{"compound": "Ni₄Al₉Mg₃", "space_group": "#164", "method": "ML-GGA-PBEsol", "E_f [eV atom⁻¹]": -0.3}
{"compound": "VTa₄Si₂As", "space_group": "#140", "method": "ML-GGA-PBEsol", "E_f [eV atom⁻¹]": -0.6}
{"compound": "DyMnAs", "space_group": "C2/m", "method": "ML-r²SCAN+rVV10", "E_f [eV atom⁻¹]": -1.0}
{"compound": "Pd₂FrBr₈", "space_group": "#10", "method": "ML-r²SCAN+rVV10", "E_f [eV atom⁻¹]": -0.6}